ML-HSE06 with spin–orbit coupling predicts that the AlGaSb (Al fraction 0.9375)–In₀.₈₁₂₅Ga₀.₁₈₇₅As₀.₂₅P₀.₇₅ heterointerface, strained to In₀.₁₂₅Al₀.₈₇₅Sb (001) (remark: this method failed a lab check) has a valence band step from the second layer to the first layer of 0.16 eV.

ML-HSE06 with spin–orbit coupling predicts that GaAs0.25P0.75/AlAs on Zn0.4375Mg0.5625S(110) (remark: this method failed a lab check) has a valence band step from the second layer to the first layer of 0.13 eV.

ML-HSE06 with spin–orbit coupling predicts that GaAs0.4375Sb0.5625/Al0.75Ga0.25As0.4375Sb0.5625 on InP(001) (remark: this method failed a lab check) has a valence band step from the second layer to the first layer of 0.34 eV.

ML-HSE06 with spin–orbit coupling gives the GaAsP (P fraction 0.0625)–AlAsP (P fraction 0.625) heterointerface, strained to GaP (110) (remark: this method failed a lab check) a valence band step from the second layer to the first layer of 1.00 eV.

ML-HSE06 with spin–orbit coupling predicts that the Al₀.₆₈₇₅Ga₀.₃₁₂₅P₀.₆₂₅Sb₀.₃₇₅–InAs heterointerface, strained to InP (001) (remark: this method failed a lab check) has a valence band step from the second layer to the first layer of -0.11 eV.

ML-HSE06 with spin–orbit coupling predicts that In0.4375Ga0.5625As/MgS0.125Se0.875 on In0.375Al0.625As(001) (remark: this method failed a lab check) has a valence band step from the second layer to the first layer of 1.88 eV.

ML-HSE06 with spin–orbit coupling gives the InAsSb (Sb fraction 0.25)–In₀.₇₅Al₀.₂₅As₀.₉₃₇₅Sb₀.₀₆₂₅ heterointerface, strained to GaSb (001) (remark: this method failed a lab check) a valence band step from the second layer to the first layer of 0.27 eV.

ML-HSE06 with spin–orbit coupling gives the In₀.₁₈₇₅Al₀.₈₁₂₅As₀.₁₈₇₅Sb₀.₈₁₂₅–InP heterointerface, strained to GaAs₀.₁₂₅Sb₀.₈₇₅ (110) (remark: this method failed a lab check) a valence band step from the second layer to the first layer of 0.63 eV.

ML-HSE06 with spin–orbit coupling predicts that the Zn₀.₅Mg₀.₅S₀.₀₆₂₅Se₀.₉₃₇₅–InGaAs (In fraction 0.75) heterointerface, strained to GaAs (110) (remark: this method failed a lab check) has a valence band step from the second layer to the first layer of -1.65 eV.

ML-HSE06 with spin–orbit coupling gives the AlGaP (Al fraction 0.375)–InAlAs (In fraction 0.8125) heterointerface, strained to InP (001) (remark: this method failed a lab check) a valence band step from the second layer to the first layer of -0.23 eV.

ML-HSE06 with spin–orbit coupling gives GaAs/GaAs0.625P0.375 on InP(001) (remark: this method failed a lab check) a valence band step from the second layer to the first layer of 0.06 eV.

ML-HSE06 with spin–orbit coupling predicts that In0.1875Ga0.8125As0.25Sb0.75/In0.875Al0.125P0.6875Sb0.3125 on InP(001) (remark: this method failed a lab check) has a valence band step from the second layer to the first layer of 0.50 eV.

ML-HSE06 with spin–orbit coupling predicts that the ZnSe–AlAsSb (Sb fraction 0.125) heterointerface, strained to AlAs₀.₈₇₅Sb₀.₁₂₅ (001) (remark: this method failed a lab check) has a valence band step from the second layer to the first layer of -0.66 eV.

ML-HSE06 with spin–orbit coupling predicts that the ZnCdSe (Zn fraction 0.3125)–InAlAs (In fraction 0.4375) heterointerface, strained to Zn₀.₇₅Cd₀.₂₅Se (001) (remark: this method failed a lab check) has a valence band step from the second layer to the first layer of -0.54 eV.

ML-HSE06 with spin–orbit coupling gives the InGaAs (In fraction 0.6875)–In₀.₃₇₅Ga₀.₆₂₅P₀.₉₃₇₅Sb₀.₀₆₂₅ heterointerface, strained to InP (001) (remark: this method failed a lab check) a valence band step from the second layer to the first layer of 0.12 eV.

ML-HSE06 with spin–orbit coupling gives the GaSb–Al₀.₆₈₇₅Ga₀.₃₁₂₅As₀.₃₁₂₅Sb₀.₆₈₇₅ heterointerface, strained to AlAs₀.₁₂₅Sb₀.₈₇₅ (001) (remark: this method failed a lab check) a valence band step from the second layer to the first layer of 0.41 eV.

ML-HSE06 with spin–orbit coupling gives the MgTe–ZnMgTe (Zn fraction 0.1875) heterointerface, strained to Zn₀.₄₃₇₅Cd₀.₅₆₂₅Te (110) (remark: this method failed a lab check) a valence band step from the second layer to the first layer of -0.15 eV.

ML-HSE06 with spin–orbit coupling predicts that the AlGaSb (Al fraction 0.1875)–Al₀.₆₈₇₅Ga₀.₃₁₂₅P₀.₁₂₅Sb₀.₈₇₅ heterointerface, strained to Zn₀.₁₂₅Cd₀.₈₇₅Se (001) (remark: this method failed a lab check) has a valence band step from the second layer to the first layer of 0.34 eV.

ML-HSE06 with spin–orbit coupling gives the AlSb–In₀.₉₃₇₅Ga₀.₀₆₂₅As₀.₄₃₇₅P₀.₅₆₂₅ heterointerface, strained to GaSb (110) (remark: this method failed a lab check) a valence band step from the second layer to the first layer of 0.35 eV.

ML-HSE06 with spin–orbit coupling predicts that Al0.5625Ga0.4375Sb/In0.75Al0.25P on GaSb(110) (remark: this method failed a lab check) has a valence band step from the second layer to the first layer of 0.69 eV.

ML-HSE06 with spin–orbit coupling predicts that the AlAsP (P fraction 0.6875)–In₀.₅₆₂₅Ga₀.₄₃₇₅As₀.₃₁₂₅P₀.₆₈₇₅ heterointerface, strained to GaP (001) (remark: this method failed a lab check) has a valence band step from the second layer to the first layer of -0.78 eV.

ML-HSE06 with spin–orbit coupling predicts that AlSb/InP on GaSb(110) (remark: this method failed a lab check) has a valence band step from the second layer to the first layer of 0.51 eV.

ML-HSE06 with spin–orbit coupling gives the AlAsSb (Sb fraction 0.5)–GaAsSb (Sb fraction 0.125) heterointerface, strained to InP (001) (remark: this method failed a lab check) a valence band step from the second layer to the first layer of -0.32 eV.

ML-HSE06 with spin–orbit coupling predicts that the In₀.₆₂₅Ga₀.₃₇₅As₀.₈₇₅Sb₀.₁₂₅–InAlAs (In fraction 0.8125) heterointerface, strained to GaAs (001) (remark: this method failed a lab check) has a valence band step from the second layer to the first layer of 0.26 eV.

ML-HSE06 with spin–orbit coupling predicts that In0.25Ga0.75As/Al0.25Ga0.75As0.75Sb0.25 on GaAs(001) (remark: this method failed a lab check) has a valence band step from the second layer to the first layer of -0.16 eV.

ML-HSE06 with spin–orbit coupling predicts that the InAs–Al₀.₇₅Ga₀.₂₅As₀.₅P₀.₅ heterointerface, strained to InP (001) (remark: this method failed a lab check) has a valence band step from the second layer to the first layer of 0.48 eV.

ML-HSE06 with spin–orbit coupling gives the InGaAs (In fraction 0.9375)–AlGaAs (Al fraction 0.0625) heterointerface, strained to GaAs (110) (remark: this method failed a lab check) a valence band step from the second layer to the first layer of 0.44 eV.

ML-HSE06 with spin–orbit coupling gives the AlGaAs (Al fraction 0.25)–Al₀.₅₆₂₅Ga₀.₄₃₇₅As₀.₆₈₇₅P₀.₃₁₂₅ heterointerface, strained to GaAs (001) (remark: this method failed a lab check) a valence band step from the second layer to the first layer of 0.29 eV.

ML-HSE06 with spin–orbit coupling gives the In₀.₅₆₂₅Ga₀.₄₃₇₅As₀.₈₇₅P₀.₁₂₅–InAsP (P fraction 0.125) heterointerface, strained to Hg₀.₃₁₂₅Mg₀.₆₈₇₅S (110) (remark: this method failed a lab check) a valence band step from the second layer to the first layer of -0.16 eV.

ML-HSE06 with spin–orbit coupling gives the InGaAs (In fraction 0.4375)–InGaP (In fraction 0.4375) heterointerface, strained to AlAs (001) (remark: this method failed a lab check) a valence band step from the second layer to the first layer of 0.60 eV.

ML-HSE06 with spin–orbit coupling predicts that the AlGaAs (Al fraction 0.5)–InAlAs (In fraction 0.3125) heterointerface, strained to GaAs (001) (remark: this method failed a lab check) has a valence band step from the second layer to the first layer of -0.03 eV.

ML-HSE06 with spin–orbit coupling gives the In₀.₁₂₅Al₀.₃₁₂₅Ga₀.₅₆₂₅As–GaP heterointerface, strained to GaP (001) (remark: this method failed a lab check) a valence band step from the second layer to the first layer of 0.61 eV.